# Neural-network predictions for materials that may not exist

ML-r2SCAN+rVV10 with HSE06 band edges run on P-4m2 Si3Ge(210) [diamond structure (310)] on Imma MgB7(011) finished: valence offset (film less substrate) = 0.62 eV
ML-r²SCAN run on BaMg(SeO₄)₂ (space group R3̄) finished: shear modulus = 33.1 GPa
ML-r2SCAN+D3 run on amorphous Ge16Ga7S75Se2 (remark: a learned potential made the glass) finished: formation energy = -0.18 eV/atom
ML-DD-RSH-CAM run on iridium antimonide IrSb₂ (space group P2₁/c), C_Sb (remark: further charges may be stable) finished: transition level above valence band (0/-1) = 0.16 eV
ML-RPBE run on intermetallic NbAu (space group R3̄m), (011̄8) face finished: adsorption energy of H by RPBE = -0.51 eV
ML-r2SCAN with hybrid band edges run on amorphous ZnO on Si (remark: a learned potential made the glass; this method failed a lab check) finished: electron barrier = -0.93 eV
ML-r2SCAN with hybrid band edges run on amorphous Sm2O3 on monolayer WSe2 (remark: a learned potential made the glass; this method failed a lab check; 4f levels left out) finished: electron barrier = 2.47 eV
ML-r2SCAN+U on a learned potential's paths run on Sr₂Y₄IrRuO₁₂ (space group P2₁), Y vacancy (V_Y) diffusion, ion charge: 3, path: the easiest finished: migration barrier = 2.25 eV
ML-r²SCAN run on intermetallic Y₄AgIn₃ (space group P4/mmm) finished: plasma frequency = 3.21 eV
ML-r²SCAN run on intermetallic UMnPd₂ (space group I4/m) finished: bulk modulus = 115 GPa
ML-r2SCAN+rVV10 run on Mg6Te3Se2S (space group C2/m) (remark: without LO-TO splitting) finished: highest zone-center phonon = 302 cm⁻¹
ML-r2SCAN+rVV10 run on amorphous Si₀.₅₁B₀.₄₉O₀.₇₇N₀.₆₆ (remark: a learned potential made the glass) finished: Young's modulus = 101 GPa
ML-r2SCAN+rVV10 run on amorphous Si62Ni28Ba10 oxide (remark: a learned potential made the glass) finished: formation energy = -2.78 eV/atom
ML-DD-RSH-CAM run on Rb4PaU3S12 (space group Im-3m), Pa on S's site (remark: further charges may be stable) finished: transition level above valence band (0/-1) = 1.75 eV
ML-HSE06 run on cesium silver tin fluoride Cs₄AgSn₃F₁₄ (space group Cmcm) finished: electronic permittivity = 2.49
ML-HSE06 run on amorphous Ge₅₀Se₁₃S₃₇ (at.%) (remark: a learned potential made the glass) finished: estimated gap without tail states = 1.99 eV